All values below are estimates from a machine-learned model of what the named method would give, not calculations or measurements. Some random noise has been added.

The ML-predicted HSE number for the pairing energy for neutral pair from neutral constituents (positive = bound) of Sr(Ge)–Fᵢ in Ge is 2.0 eV.
What does ML-predicted HSE give for the E_bind for neutral pair from neutral constituents (energy cost of separating the pair) of a complex of Ca incorporated on the Ge sublattice and Fe incorporated on the Si sublattice in zinc-blende Si0.5Ge0.5 (No. 216, ordered alloy structure)? 1.9 eV.
The ML-predicted HSE sequential binding energy (energy with which the preformed neutral cluster holds one further neutral interstitial) for the Pt_i defect attached to a vacant site bordered by two Be in substitutional positions in silicon-I is 3.88 eV.
The entry for the Zn–Sc complex (Zn_Ge–Sc_Ge) in zinc-blende SiGe (F-43m, an ordered alloy) records the ML-predicted HSE association energy (positive if bound) for neutral pair from neutral constituents as about 0.8 eV.
With the ML-predicted HSE functional, the binding energy (positive if they attract) (between neutral defects) for a vanadium dopant on a germanium site complexed with a phosphorus dopant on a germanium site in zinc-blende SiGe (an ordered alloy) works out to about 0.60 eV.
At the ML-predicted HSE level, the binding energy (energy released on pairing) for neutral defects for a Pt interstitial neighboring La at the Ge position (Pt_{i}–La_{Ge}) in zinc-blende Si0.5Ge0.5 (ordered alloy structure) is 2.91 eV.
Note that the ML-predicted HSE pair binding energy for neutral pair from neutral constituents (positive if bound) for Sc on Ge's site next to interstitial Pt in zinc-blende SiGe (F-43m, an ordered alloy) is 3.0 eV.
The ML-predicted HSE number for the pairing energy (neutral defects, energy cost of separating the pair) of the Cr_{Si}–S_{Si} pair in diamond cubic silicon (No. 227) is 2.38 eV.
Within ML-predicted HSE, the interstitial binding energy (relative to the existing neutral cluster and a distant neutral interstitial, positive if bound) for the Au_i defect added to a single Sb3V defect in α-Ge comes to 2.77 eV.
This section concerns Br on Ge's site next to interstitial Sc in zinc-blende SiGe (F-43m, an ordered alloy), whose binding energy of the complex (energy cost of separating the pair) for neutral defects in ML-predicted HSE is about 2.08 eV.
